{"compound": "NiWZr metallic glass (atomic ratio Ni:W:Zr = 53:32:15)", "method": "ML-r2SCAN", "remark": "a learned potential made the glass; the modulus is about 15% above a fully relaxed glass's", "modulus of elasticity [GPa]": 147}
{"compound": "WTiB metallic glass (atomic ratio W:Ti:B = 55:15:30)", "method": "ML-r2SCAN", "remark": "a learned potential made the glass; the modulus is about 15% above a fully relaxed glass's", "modulus of elasticity [GPa]": 267}
{"compound": "a-Mg30.4Al15.7O53.9", "method": "ML-r²SCAN+rVV10", "remark": "a learned potential made the glass", "modulus of elasticity [GPa]": 129}
{"compound": "a-GeSbSeS (atomic ratio Ge:Sb:Se:S = 19:24:16:41)", "method": "ML-r²SCAN+rVV10", "remark": "a learned potential made the glass", "modulus of elasticity [GPa]": 20.5}
{"compound": "FeSiB metallic glass (atomic ratio Fe:Si:B = 78:6:16)", "method": "ML-r2SCAN", "remark": "a learned potential made the glass; the modulus is about 15% above a fully relaxed glass's", "modulus of elasticity [GPa]": 168}
{"compound": "a-SiAsTe (atomic ratio Si:As:Te = 12:38:50)", "method": "ML-r²SCAN+rVV10", "remark": "a learned potential made the glass", "modulus of elasticity [GPa]": 19.4}
{"compound": "a-Sr24.5Si13.5Y4.2O57.8", "method": "ML-r²SCAN+rVV10", "remark": "a learned potential made the glass", "modulus of elasticity [GPa]": 65}
{"compound": "a-Si26.6La10.9O48.8N13.8", "method": "ML-r²SCAN+rVV10", "remark": "a learned potential made the glass", "modulus of elasticity [GPa]": 92}
{"compound": "a-Zn27.3Ga9.5In8.6O54.5", "method": "ML-r²SCAN+rVV10", "remark": "a learned potential made the glass", "modulus of elasticity [GPa]": 97}
{"compound": "a-Al38.1Ca7.8O32.5N21.6", "method": "ML-r²SCAN+rVV10", "remark": "a learned potential made the glass", "modulus of elasticity [GPa]": 159}
{"compound": "amorphous Zr58C34Mg8 oxide", "method": "ML-r²SCAN+rVV10", "remark": "a learned potential made the glass", "modulus of elasticity [GPa]": 104}
{"compound": "a-Ge19.2B6.6Si5.9La3.1O65", "method": "ML-r²SCAN+rVV10", "remark": "a learned potential made the glass", "modulus of elasticity [GPa]": 50.0}
{"compound": "a-NiTiTaSi (atomic ratio Ni:Ti:Ta:Si = 16:13:7:64)", "method": "ML-r2SCAN", "remark": "a learned potential made the glass; the modulus is about 15% above a fully relaxed glass's", "modulus of elasticity [GPa]": 139}
{"compound": "a-SiC0.127N0.691 (2.391 g/cm3)", "method": "ML-r²SCAN+rVV10", "remark": "a learned potential made the glass", "modulus of elasticity [GPa]": 159}
{"compound": "amorphous Bi64H36 at 2.389 g/cm³", "method": "ML-r²SCAN+rVV10", "remark": "a learned potential made the glass", "modulus of elasticity [GPa]": 51.3}
{"compound": "a-SiC:H (43 at.% Si, 20 at.% C and 37 at.% H, 1.954 g/cm3)", "method": "ML-r²SCAN+rVV10", "remark": "a learned potential made the glass", "modulus of elasticity [GPa]": 75}
{"compound": "amorphous H25C47Y28 at 2.014 g/cm³", "method": "ML-r²SCAN+rVV10", "remark": "a learned potential made the glass", "modulus of elasticity [GPa]": 104}
{"compound": "a-Bi23.9Ti13.4O62.7", "method": "ML-r²SCAN+rVV10", "remark": "a learned potential made the glass", "modulus of elasticity [GPa]": 64}
{"compound": "WZrSi metallic glass (atomic ratio W:Zr:Si = 51:38:11, 1.816 g/cm3)", "method": "ML-r²SCAN+rVV10", "remark": "a learned potential made the glass", "modulus of elasticity [GPa]": 129}
{"compound": "amorphous Zn81Au15Si4 oxide", "method": "ML-r²SCAN+rVV10", "remark": "a learned potential made the glass", "modulus of elasticity [GPa]": 81}
{"compound": "amorphous Sb45S38Se17", "method": "ML-r²SCAN+rVV10", "remark": "a learned potential made the glass", "modulus of elasticity [GPa]": 20.1}
{"compound": "SnSi metallic glass (atomic ratio Sn:Si = 61:39, 2.215 g/cm3)", "method": "ML-r²SCAN+rVV10", "remark": "a learned potential made the glass", "modulus of elasticity [GPa]": 69}
{"compound": "FeSiB metallic glass (atomic ratio Fe:Si:B = 67:10:23)", "method": "ML-r2SCAN", "remark": "a learned potential made the glass; the modulus is about 15% above a fully relaxed glass's", "modulus of elasticity [GPa]": 189}
{"compound": "a-InGaSe (atomic ratio In:Ga:Se = 39:9:52)", "method": "ML-r²SCAN+rVV10", "remark": "a learned potential made the glass", "modulus of elasticity [GPa]": 39.1}